Estimates, from a fitted model

Columns: ML-estimated band gap [electron volts]; ML-estimated formation enthalpy [eV/atom]
Rb2NaHoCl6 (rubidium sodium holmium chloride) is 6.78 -2.45
CsSc(BrO3)4 is 5.03 -0.66
B6O0.95S0.05 is 3.40 -0.76
Zn2Cd9In3Sb3Se11 is 1.19 -0.56
Dy0.8Gd0.2CrO3 (dysprosium gadolinium chromium oxide) is 3.16 -3.21
V0.5As0.5O2 is 1.83 -1.93
Cs3Er0.7Sb1.3Br9 is 2.61 -1.57
Yb2CuMnO6 (ytterbium copper manganese oxide) is 1.51 -2.59
Al3P2Sb is 1.85 -0.59
Sr2MgMoS0.08O5.92 is 2.52 -2.87
TlC3.92Ag0.08O2F2H3S is 2.73 -0.69
Ca2NaCI3N2 is 4.10 -1.17
Cs6Cd0.78Ca0.22F8 is 7.54 -2.88
K2S0.1Pd0.9C2 is 2.62 -0.09
AlAs0.95P0.05 is 2.16 -0.61
LiYbTe2 (lithium ytterbium telluride) is 1.41 -1.43
Cu3NbS3.89Se0.11 (P-43m, cubic) is 2.54 -0.71
AgBaScSe3 (silver barium scandium selenide) is 1.75 -1.64
Sr2MnAs2 (strontium manganese arsenide) is 1.00 -1.06
K2BaAs0.1P1.9S6 is 3.65 -1.24
Ca2MgB2O6 is 7.41 -3.16
Dy3InS6 (dysprosium indium sulfide) (Cmc2_1, orthorhombic) is 2.34 -1.94
Rb2NaVCl6 is 2.60 -2.00
Y0.56Hf0.44O1.909 (yttrium hafnium oxide) is 5.04 -3.86